ML estimates for materials that may not exist

We ran ML-r²SCAN+U on CrV$_{2}$CoO$_{6}$ in R3, rhombohedral (remark: without LO-TO splitting) and found that its top optical phonon is 663 cm-1.
When LiVO$_{2}$(OH)$_{2}$ in R$\bar{3}$, rhombohedral is calculated with ML-PBEsol (remark: without LO-TO splitting), the top optical phonon is 3347 cm-1.
When Ge$_{2}$Si$_{5}$As in P$\bar{3}$m1, trigonal is calculated with ML-HSEsol (remark: without LO-TO splitting), the top optical phonon is 518 cm-1.
When AlVO$_{4}$ in P$\bar{1}$, triclinic is calculated with ML-r2SCAN (remark: without LO-TO splitting), the top optical phonon is 1018 cm-1.
When La2CuTiO6 in P21/c is calculated with ML-r2SCAN (remark: without LO-TO splitting), the top optical phonon is 687 cm-1.
When Ag$_{2}$GeO$_{3}$ in Imm2, orthorhombic is calculated with ML-r2SCAN (remark: without LO-TO splitting), the top optical phonon is 784 cm-1.
When CaLa$_{2}$TeO$_{6}$ in P2$_{1}$/c, monoclinic is calculated with ML-r2SCAN (remark: without LO-TO splitting), the top optical phonon is 614 cm-1.
We ran ML-r2SCAN on BeSnN$_{2}$ in I$\bar{4}$2d, tetragonal (remark: without LO-TO splitting) and found that its top optical phonon is 763 cm-1.
When LuBi$_{16}$Sc$_{15}$O$_{48}$ in R3, rhombohedral is calculated with ML-r2SCAN (remark: without LO-TO splitting), the top optical phonon is 703 cm-1.
When Mg$_{2}$ZnTe$_{3}$ in Cc, monoclinic is calculated with ML-r²SCAN+rVV10 (remark: without LO-TO splitting), the top optical phonon is 267 cm-1.
We ran ML-HSEsol on V$_{2}$Mo$_{2}$O$_{11}$ in P$\bar{1}$, triclinic (remark: without LO-TO splitting) and found that its top optical phonon is 1089 cm-1.
We ran ML-r²SCAN0 on Fr$_{2}$PaF$_{6}$ in P$\bar{3}$m1, trigonal (remark: without LO-TO splitting) and found that its top optical phonon is 495 cm-1.
When CuCrZrS4 in P2 is calculated with ML-r²SCAN+rVV10 (remark: without LO-TO splitting), the top optical phonon is 383 cm-1.
We ran ML-r2SCAN on K$_{2}$[B(OH)$_{4}$]Br in P4/nmm, tetragonal (remark: without LO-TO splitting) and found that its top optical phonon is 3682 cm-1.
We ran ML-r²SCAN+rVV10 on Cs$_{2}$Sc$_{2}$PaTe$_{6}$ in P$\bar{3}$m1, trigonal (remark: without LO-TO splitting) and found that its top optical phonon is 227 cm-1.
When GaHf$_{6}$F$_{15}$ in Im$\bar{3}$m, cubic is calculated with ML-r2SCAN (remark: without LO-TO splitting), the top optical phonon is 525 cm-1.